Estimates for ideal, clean interfaces

Q: What does ML-predicted r2SCAN+rVV10 give for the Be(0001)/CaZrO3(001) interface (remark: this method failed a lab check: a work of adhesion's change between two substrates)?
A: The work of separation is 1.24 J m⁻².

Task: estimate the ML-predicted r2SCAN+rVV10 result for Fm-3m ScS(100) on R3m GeTe(11-20) (remark: this method failed a lab check: work of separation).
Answer: work of separation 0.66 J m⁻²

Q: What does ML-predicted r2SCAN+rVV10 give for PrHg(100) covered by Co2MnSi(110)?
A: The work of separation is 3.19 J m⁻².

Q: What does ML-predicted r2SCAN+rVV10 give for Fm-3m Al(110) on P6/mmm ThNi2(0001)?
A: The work of separation is 3.8 J m⁻².

Task: estimate the ML-predicted r2SCAN+rVV10 result for Ir2Si(100) covered by ZrW2(110).
Answer: work of separation 6.21 J m⁻²

Q: What does ML-predicted r2SCAN+rVV10 give for Im-3m W(100) on R-3m BaGeF6(01-12) (remark: this method failed a lab check: work of separation)?
A: The work of separation is 1.29 J m⁻².

Q: What does ML-predicted r2SCAN+rVV10 give for CoSn2(101) covered by ZrB12(110)?
A: The work of separation is 2.38 J m⁻².

Task: estimate the ML-predicted r2SCAN+rVV10 result for RbHoO2(10-14) covered by LiGa(111) (remark: this method failed a lab check: work of separation).
Answer: work of separation 0.9 J m⁻²